Machine-learning estimates, not calculations

When the nearest-neighbour pair of Al at a site normally held by Si and Hf occupying one Ge site in zinc-blende SiGe (an ordered alloy) is calculated with ML-HSE06, the pair binding energy for a Fermi level at mid-gap is -0.04 eV.